{"compound": "monoclinic Bi3 Fe4 Gd1 O12", "space_group": "Pm, no. 6", "method": "ML-r2SCAN+U", "predicted bandgap [eV]": 2.35}
{"compound": "orthorhombic Cu1 Fe1 Mn1 S4", "space_group": "Immm, no. 71", "system": "(011)-oriented surface", "method": "ML-DFT-r2SCAN", "work function φ [eV]": 5.54}
{"compound": "SiO2", "space_group": "P6222", "system": "(11-20) surface, from the bulk band edges", "method": "ML-DFT-HSE06", "IP [eV]": 9.53}
{"compound": "Ge₀.₀₃₁₂₅Si₀.₉₆₈₇₅–Ge₀.₄₆₈₇₅Si₀.₅₃₁₂₅ heterointerface, (001) orientation, at the in-plane lattice constant of Si₀.₉₀₆₂₅Ge₀.₀₉₃₇₅", "method": "ML-HSE06 with spin–orbit coupling", "remark": "this method failed a lab check", "valence band offset Ev(Si₀.₉₆₈₇₅Ge₀.₀₃₁₂₅) − Ev(Si₀.₅₃₁₂₅Ge₀.₄₆₈₇₅) [eV]": -0.43}